Neural-network predictions for possibly hypothetical materials.

melt-quenched amorphous Ge28Si50Se22 (at.%) by ML-r2SCAN+rVV10 (remark: a learned potential made the glass) → mass density ρ_m 3.8 g/cm3